| Crystal | Functional | Remark | ΔE_form [eV per atom] |
|---|---|---|---|
| a-Al0.69Y0.31OxNy (N/(N+O) = 0.15) | ML-r2SCAN+rVV10 | a learned potential made the glass | -3.1 |
| amorphous Ti69Sr31 oxynitride with 19% N | ML-r2SCAN+rVV10 | a learned potential made the glass | -3.0 |
| amorphous Ta61Si29Ti10 oxide | ML-r2SCAN+rVV10 | a learned potential made the glass | -3.0 |
| Co61Ga17Hf10Zr12 metallic glass | ML-r²SCAN | a learned potential made the glass | -0.1 |
| a-Ag26Ge8Si32Te34 | ML-r2SCAN+rVV10 | a learned potential made the glass | 0.1 |
| a-Ge12In5Se83 | ML-r2SCAN+rVV10 | a learned potential made the glass | -0.1 |
| a-B63Ni21P16 | ML-r²SCAN | a learned potential made the glass | 0.0 |
| B31Cu57W12 metallic glass | ML-r²SCAN | a learned potential made the glass | 0.1 |
| a-Ba0.59Al0.38Zn0.03O1.19 | ML-r2SCAN+rVV10 | a learned potential made the glass | -3.1 |
| B15Fe76W9 metallic glass | ML-r²SCAN | a learned potential made the glass | 0.1 |
| a-Al0.55Lu0.45O1.5 | ML-r2SCAN+rVV10 | a learned potential made the glass | -3.5 |
| a-Nb0.54Hf0.46O2.27 | ML-r2SCAN+rVV10 | a learned potential made the glass | -3.2 |
| amorphous N30Zr27Si43 at 2.333 g/cm³ | ML-r2SCAN+rVV10 | a learned potential made the glass | -0.9 |
| a-Si0.46Ge0.26Ti0.17B0.11O1.945 | ML-r2SCAN+rVV10 | a learned potential made the glass | -2.6 |
| a-In53Te28W19 | ML-r2SCAN+rVV10 | a learned potential made the glass | 0.1 |
| a-Ge37S22Sb6Se35 | ML-r2SCAN+rVV10 | a learned potential made the glass | -0.2 |